Surrogate-model predictions

| Formula | Symmetry | System | Theory | Result |
|---|---|---|---|---|
| 3C-SiC | - | vacancy-mediated Cl_Si (V_Si partner) [-1] | ML-estimated r2SCAN | activation energy for migration 5.14 eV |
| ZrO2 | P42/nmc | S substituting O and migrating via a O vacancy in charge state +2, tetragonal | ML-r2SCAN | diffusion barrier 1.58 eV |